# Machine-learning estimates (not first-principles results)

melt-quenched amorphous As8Ge44Nb16S32 by ML-r2SCAN+rVV10 (remark: a learned potential made the glass) -> volumetric mass density 4.55 g cm⁻³
Cs4Rb6Pt5Br5Cl15 [Pmma, No. 51] by ML-r2SCAN+rVV10 -> electron effective mass m* 1.20 m0